Machine-learning estimates, not calculations

{"formula": "tungsten carbide (10-11) grown on Sm2O2Se (01-11)", "xc": "ML-estimated r2SCAN+rVV10", "remark": "this method failed a lab check: work of separation", "work of separation per unit area [J m⁻²]": 2.13}
{"formula": "NbIr (110) grown on barium oxide (100)", "xc": "ML-estimated r2SCAN+rVV10", "remark": "this method failed a lab check: work of separation", "work of separation per unit area [J m⁻²]": 2.45}
{"formula": "Fe3Al2Si4 (001) grown on trivanadium silicide (100)", "xc": "ML-estimated r2SCAN+rVV10", "work of separation per unit area [J m⁻²]": 4.54}
{"formula": "VTc (110) grown on lead selenide (111)", "xc": "ML-estimated r2SCAN+rVV10", "remark": "this method failed a lab check: work of separation", "work of separation per unit area [J m⁻²]": 1.16}
{"formula": "TiAl(101) on Al2SiO5(001) (andalusite structure)", "xc": "ML-estimated r2SCAN+rVV10", "remark": "this method failed a lab check: a work of adhesion's change between two substrates", "interface separation energy [J m⁻²]": 1.26}
{"formula": "vanadium (110) grown on thorium disulfide (100)", "xc": "ML-estimated r2SCAN+rVV10", "remark": "this method failed a lab check: work of separation", "work of separation per unit area [J m⁻²]": 2.43}
{"formula": "niobium (110) grown on BaPdS2 (110)", "xc": "ML-estimated r2SCAN+rVV10", "remark": "this method failed a lab check: work of separation", "work of separation per unit area [J m⁻²]": 2.69}
{"formula": "magnesium (0001) grown on ZrRh3 (110)", "xc": "ML-estimated r2SCAN+rVV10", "work of separation per unit area [J m⁻²]": 3.42}
{"formula": "platinum (100) grown on strontium fluoride (111)", "xc": "ML-estimated r2SCAN+rVV10", "remark": "this method failed a lab check: work of separation", "work of separation per unit area [J m⁻²]": 0.59}
{"formula": "niobium (100) grown on strontium telluride (100)", "xc": "ML-estimated r2SCAN+rVV10", "remark": "this method failed a lab check: work of separation", "work of separation per unit area [J m⁻²]": 1.27}
{"formula": "VRh3 (100) grown on Ir2Si (010)", "xc": "ML-estimated r2SCAN+rVV10", "work of separation per unit area [J m⁻²]": 5.84}
{"formula": "P63/mmc Hf3Al3C5(0001) on R-3m CuAlO2(11-20)", "xc": "ML-estimated r2SCAN+rVV10", "remark": "this method failed a lab check: work of separation", "work of separation per unit area [J m⁻²]": 2.13}
{"formula": "Pm-3m PdCu3(110) on Im-3m Fe(110)", "xc": "ML-estimated r2SCAN+rVV10", "work of separation per unit area [J m⁻²]": 3.74}
{"formula": "Cmcm YGe(001) on I4/mmm MoSi2(101)", "xc": "ML-estimated r2SCAN+rVV10", "work of separation per unit area [J m⁻²]": 2.23}
{"formula": "TbZn (100) grown on indium (101)", "xc": "ML-estimated r2SCAN+rVV10", "work of separation per unit area [J m⁻²]": 2.1}
{"formula": "ditantalum boride (001) grown on NbAu2 (11-20)", "xc": "ML-estimated r2SCAN+rVV10", "work of separation per unit area [J m⁻²]": 4.55}
{"formula": "Pm-3m NbIr3(110) on I-42d CuAlSe2(110)", "xc": "ML-estimated r2SCAN+rVV10", "remark": "this method failed a lab check: work of separation", "work of separation per unit area [J m⁻²]": 2.74}
{"formula": "Zr3Te (110) grown on PrMg (110)", "xc": "ML-estimated r2SCAN+rVV10", "work of separation per unit area [J m⁻²]": 2.31}
{"formula": "cesium hexachloroplumbate(IV) (110) grown on AlInAs2 (112) [zincblende (110)]", "xc": "ML-estimated r2SCAN+rVV10", "work of separation per unit area [J m⁻²]": 0.93}
{"formula": "gold (100) grown on palladium monosilicide (011)", "xc": "ML-estimated r2SCAN+rVV10", "work of separation per unit area [J m⁻²]": 2.49}
{"formula": "calcium titanate (001) grown on lanthanum ferrite (100)", "xc": "ML-estimated r2SCAN+rVV10", "work of separation per unit area [J m⁻²]": 2.76}
{"formula": "scandium trialuminide (110) grown on lithium (111)", "xc": "ML-estimated r2SCAN+rVV10", "work of separation per unit area [J m⁻²]": 1.78}
{"formula": "sodium (110)–hafnium silicate (100) interface", "xc": "ML-estimated r2SCAN+rVV10", "remark": "this method failed a lab check: a work of adhesion's change between two substrates", "interface separation energy [J m⁻²]": 0.68}
{"formula": "praseodymium nitride (100) grown on magnesium scandium sulfide (100)", "xc": "ML-estimated r2SCAN+rVV10", "work of separation per unit area [J m⁻²]": 0.87}
{"formula": "Nb3Si (100) grown on monoclinic bismuth vanadate (010)", "xc": "ML-estimated r2SCAN+rVV10", "remark": "this method failed a lab check: work of separation", "work of separation per unit area [J m⁻²]": 2.65}
{"formula": "Au(111) on ReB2(11−20) (rhenium diboride structure)", "xc": "ML-estimated r2SCAN+rVV10", "remark": "this method has passed no lab check, and failed one on pairs that react", "interface separation energy [J m⁻²]": 3.14}
{"formula": "tungsten carbide (11-20) grown on copper dialuminide (101)", "xc": "ML-estimated r2SCAN+rVV10", "work of separation per unit area [J m⁻²]": 3.63}
{"formula": "vanadium (110) grown on SnSb2Te4 (0001)", "xc": "ML-estimated r2SCAN+rVV10", "remark": "this method failed a lab check: work of separation", "work of separation per unit area [J m⁻²]": 2.33}
{"formula": "PrHg (110) grown on GST (0001)", "xc": "ML-estimated r2SCAN+rVV10", "remark": "this method failed a lab check: work of separation", "work of separation per unit area [J m⁻²]": 1.39}
{"formula": "Cmcm NbB(001) on Immm Nb3B4(101)", "xc": "ML-estimated r2SCAN+rVV10", "work of separation per unit area [J m⁻²]": 4.51}
{"formula": "NbIr (110) grown on barium stannate (110)", "xc": "ML-estimated r2SCAN+rVV10", "remark": "this method failed a lab check: work of separation", "work of separation per unit area [J m⁻²]": 2.84}
{"formula": "osmium (10-10) grown on tin monoxide (001)", "xc": "ML-estimated r2SCAN+rVV10", "remark": "this method failed a lab check: work of separation", "work of separation per unit area [J m⁻²]": 1.92}